Machine-learning estimates, not calculations

Task: estimate the estimated HSE06 hybrid DFT result for interstitial vanadium complexed with substitutional magnesium on the silicon site in 4H-SiC (remark: shallow levels aren't counted).
Answer: transition level above valence band (+1/0) 1.33 eV

Q: What does ML-estimated HSE06 give for the Be-on-Hf substitution as a nearest neighbour of an extra F atom between lattice sites in monoclinic HfO2 (remark: shallow levels aren't counted)?
A: The energy of the -1/-3 transition above the valence band top is 2.35 eV.

Task: estimate the estimated HSE06 result for the nearest-neighbour configuration of Mn on the Cu sublattice and Na at an interstitial site in cuprite Cu2O (remark: shallow levels aren't counted).
Answer: +2/+1 charge-state transition energy above the VBM 0.85 eV

Task: estimate the surrogate HSE06 result for a complex of calcium at a germanium site and sulfur substituting for oxygen in alpha-quartz GeO2 (remark: shallow levels aren't counted).
Answer: (+3/+2) level measured from the valence band maximum 0.95 eV